Estimates, from a fitted model

ML-estimated fundamental gap [eV]:
Mg(SbSe3)2 1.07
In1.75Ga0.25HgSe4 1.46
Pr3SiPO9 5.94
Cs5P11N20 4.77
TlI0.5Cl0.5O3 3.74
KCoCl3 3.54
KCu0.15Co1.85BBr2O3 3.51
Ti0.99Zr0.01O2 3.17
Fe2Mo2O9 1.98
Ca3V2Se8 1.00
CdC2BrCl7 4.57
cubic Co0.01Mg0.99O (space group Fm-3m, no. 225) 6.33
Ca3Bi2(SeCl4)2 2.41
Na0.94Ti0.9Ni0.1O2 1.56
YCsHgS3 3.17
Na2Ni0.1Co0.9Se2 1.40